Q: What does ML-r2SCAN+rVV10 with HSE06 band edges give for Ag(001) bonded to rock salt-type LiF(110)?
A: The electron Schottky barrier is 5.96 eV.

Q: What does ML-r2SCAN+rVV10 with HSE06 band edges give for Ba(110) bonded to TiO2(101) (anatase type)?
A: The electron Schottky barrier is -0.02 eV.

Q: What does ML-r2SCAN+rVV10 with HSE06 band edges give for Pt(111) bonded to rutile-type SnO2(110)?
A: The electron Schottky barrier is 0.34 eV.

Q: What does ML-r2SCAN+rVV10 with HSE06 band edges give for Ti(0001) bonded to TiO2(110) (brookite type)?
A: The electron Schottky barrier is 0.24 eV.